Properties predicted by machine learning for materials that may not exist.

Ca₂Ti₃Al₆CuO₁₈ (#4) | ML-r²SCAN | effective mass (holes): 21 m₀
CaIrSe₂ (#229) | ML-r²SCAN | modulus of rigidity: 29 GPa
Na5In10Cu5N4O20 (P2/m) | ML-r²SCAN+U+rVV10 | modulus of rigidity: 42 GPa
Hf₆SbBi₂ (#189) | ML-r²SCAN | modulus of rigidity: 39 GPa